# Surrogate-model predictions for known or invented materials (not simulated directly)

Crystal  Symmetry  System  Method  Remark  Result
W19Mo6V4Ta3  Pm  -  ML-r2SCAN  -  free-carrier plasma frequency 6.08 eV
SnO3  Cm  -  ML-r2SCAN+rVV10  -  formation energy per atom -1.12 eV per atom
La3O  R-3c  (10-14) surface  ML-r2SCAN+rVV10  -  surface energy γ 0.91 J/m²
1L HfSe2 supported on Cu3Au (111)  -  -  ML-r2SCAN+rVV10  -  Wad (unrelaxed) 0.75 J/m²
Cu8Zn8Ti7Lu  R3m  Cu/Zn site exchange, charge: 0  ML-r2SCAN  -  energy required to interchange two atoms on nearby lattice sites -0.18 eV
In0.375Ga0.625As/AlP0.0625Sb0.9375 on InAs(110)  -  -  ML-HSE06 + SOC  this method failed a lab check  band offset CBM(AlP0.0625Sb0.9375) − CBM(In0.375Ga0.625As) 1.38 eV
Ba2InB2  Cmmm  -  ML-r2SCAN  -  shear modulus μ 20.5 GPa
Tc (10-10)/CaS (100)  -  -  ML-r2SCAN+rVV10  this method failed a lab check  ideal work of separation (W_sep) 1.42 J/m²
TiNa3F6  P21/c  (001) surface  ML-r2SCAN+U+rVV10  -  surface energy γ 0.58 J/m²
a-Al2O3 with a crystalline Nb3Al overlayer  -  -  ML-r2SCAN  a learned potential made the glass; this method failed a lab check  Φm,eff 3.91 eV
Sc15Tl4In3Mo2Se32  Cm  -  ML-HSE06  -  predicted band gap 0.93 eV
1L α-In2Se3 (tetrahedral In down) supported on Re (0001)  -  -  ML-r2SCAN+rVV10  -  Wad (unrelaxed) 3.04 J/m²
HfTh2O6  P-3m1  (01-12) surface  ML-r2SCAN  -  surface energy γ 1.05 J/m²
amorphous Al28Se72 (at.%)  -  -  ML-r2SCAN+rVV10  a learned potential made the glass  E 23.2 GPa
RhSnZrBa2O9  Cm  (100) surface, from the bulk band edges  ML-r2SCAN  -  E_vac − E_VBM 5.40 eV
LaScO3/Sr0.5Pb0.5Zr0.75Sn0.25O3 on BaZr0.5Sn0.5O3(001)  -  -  an ML model of a dielectric-dependent hybrid + SOC  this method failed a lab check  band offset VBM(LaScO3) − VBM(Sr0.5Pb0.5Zr0.75Sn0.25O3) -0.58 eV
Sn2ZnSrO6  C2/c  -  ML-r2SCAN  -  high-frequency dielectric constant 3.62
amorphous Sb15As13Si72  -  -  an ML model of a learned potential  -  mass density (ρ) 4.07 g/cm³
itsiite (CaBa2Si4B2O14)  -  -  ML-r2SCAN  without LO-TO splitting  highest-frequency Γ mode without LO–TO splitting 1186 cm^-1
Bi3PdZr5  P63/mcm  -  ML-r2SCAN  -  free-carrier plasma frequency 2.79 eV
monolayer ZrSe3 on Re(10-10)  -  -  ML-r2SCAN+rVV10  -  Wad (unrelaxed) 3.61 J/m²
Nb7OsS8I16  Fdd2  -  ML-r2SCAN  -  predicted band gap 0.38 eV
amorphous As96Ta4 oxynitride with 14% N  -  -  an ML model of a learned potential  -  mass density (ρ) 4.01 g/cm³
alpha-chromium  -  dilute Ag impurity  ML-r2SCAN  -  solution energy E_sol (elemental solute reference) 1.91 eV